Formula, Space group, Theory, Result
C₅H₅S₉O₆, #2, ML-r2SCAN with spin–orbit coupling, conduction spin splitting coefficient α 0.0000 eV Å
Co₂NiAl intermetallic, #99, ML-r²SCAN, interband ε2 (2 eV) 18.1